Estimates, from a fitted model

# ML-estimated high-frequency dielectric constant
Cd2Si = 17
Ge2Bi2Te4Se = 33
Cd₀.₉₃Zn₀.₀₇As₂ = 11
LiZnF₃ = 2.1
Pd0.97Eu0.03S1.97 = 12
Y(FeO₂)₃ (C2, #5) = 5.1
Ca₂GeSe₄ = 5.4
CaAg2Ge4O10 = 3.3
Ca0.95Zn0.05P2 = 9
In₀.₃₅Ga₀.₆₅N = 5.5
RuV₃O₉ = 5.3
TlP = 15
CaMg₃Ti₄O₁₂ (Im3̄, #204) = 5.0
Fe2.8424Ga0.1496O4 (Fd-3m) = 6.0
YAuF₆ = 2.3
Bi₄Sn₃S₂Se₁₀ = 16